ML-r2SCAN+U gives AgO in C2/c a mean linear thermal expansion at 300 K of 9.3 ppm/K.
ML-DFT (r2SCAN) predicts that monoclinic KBeAs in C2/m, No. 12 has a mean linear thermal expansion at 300 K of 19.0 ppm/K.
ML-DFT (r2SCAN) gives Ta2GeC in P63/mmc a mean linear thermal expansion at 300 K of 6.5 ppm/K.
ML-r2SCAN+rVV10, quasi-harmonic to first order gives monoclinic Sr2Ca6Se4S3O in P21, No. 4 a mean linear thermal expansion at 300 K by r2SCAN of 13.6 10⁻⁶/K.